Machine-learning estimates, not calculations

HfO2 in Pca21, Mg on Hf's site next to Te on O's site by ML-predicted HSE06 (remark: shallow levels aren't counted) → (-2/0) transition level above the valence band 2.58 eV
SiC in F-43m, As migration by the interstitial mechanism, 3C, charge +3 by estimated r²SCAN → migration barrier 3.3 eV
quartz (SiO2) in P3_221, As-Na pair (As_Si–Na_i) by ML-predicted HSE06 → complex binding energy (isolated defects minus complex) for (As_Si–Na_i)[-2] formed from As_Si[-1] + Na_i[-1] 0.82 eV
C in Fd-3m, vanadium at a substitutional site neighboring F at an interstitial site by ML-estimated HSE06 (remark: shallow levels aren't counted) → (-1/0) acceptor level above the valence band 3.61 eV
bixbyite In2O3 in Ia-3, C-Ta pair (CO–TaIn) by ML-estimated HSE06 (remark: shallow levels aren't counted) → (+6/+8) transition level above the valence band 0.88 eV
sapphire (Al2O3), Ga-Nb pair (GaAl–NbAl) by surrogate HSE06 (remark: shallow levels aren't counted) → (0/+1) donor level above the valence band 5 eV
orthorhombic NiSi, diffusion of the Li_Si-v_Si complex by ML-estimated r²SCAN → migration barrier 1.6 eV
α-SnO in P4/nmm, Si-Zr pair (SiSn–ZrSn) by ML-HSE06 → complex binding energy (isolated defects minus complex) for (Si_Sn–Zr_Sn)[0] formed from Si_Sn[0] + Zr_Sn[0] 0.09 eV
cubic Y2O3 in Ia-3, vacancy-Co pair (v_O–Co_i) by ML-HSE06 → complex binding energy (isolated defects minus complex) for (v_O–Co_i)[-2] formed from v_O[-1] + Co_i[-1] 0.71 eV
CdTe, Si-vacancy pair (SiCd–VTe) by ML-predicted HSE06 (remark: shallow levels aren't counted) → (0/+2) transition level above the valence band 1.14 eV
alpha-quartz GeO2 in P3121, Zr on Ge's site next to interstitial Cl by ML-HSE06 → complex binding energy (isolated defects minus complex) for (Zr_Ge–Cl_i)[+1] formed from Zr_Ge[0] + Cl_i[+1] 0.64 eV
ZnTe, H_i diffusion, 1- charge state by ML-r²SCAN → migration barrier 0.88 eV
hexagonal La2O3 in P-3m1, Li on La's site next to interstitial C by estimated HSE06 → complex binding energy (isolated defects minus complex) for (Li_La–C_i)[-4] formed from Li_La[-2] + C_i[-2] -0.02 eV
Si, Ga at a substitutional site neighboring vanadium at an interstitial site by ML-estimated HSE06 → complex binding energy (isolated defects minus complex) for Fermi level at the conduction band minimum 0.5 eV
zinc-blende Si0.5Ge0.5, Au-P pair (AuGe–PGe), ordered alloy structure by ML-HSE06 (remark: shallow levels aren't counted) → (-1/0) acceptor level below the conduction band 0.37 eV
AlN, Mn-Li pair (Mn_Al–Li_i) by ML-HSE06 → complex binding energy (isolated defects minus complex) for (Mn_Al–Li_i)[-1] formed from Mn_Al[-1] + Li_i[+1] + e⁻ 0.97 eV